A fitted model's guesses for possibly hypothetical materials (not simulated directly)

At the ML-DFT-r2SCAN level, a neutral Fe vacancy in SrFeGe2 (P21/m) (Fe-rich) shows an energy of formation of 0.28 eV.

According to ML-DFT-r2SCAN, a neutral v_{Tl} center in Tl2Hg (I4/mmm) (Tl-rich) has an energy of formation of 0.48 eV.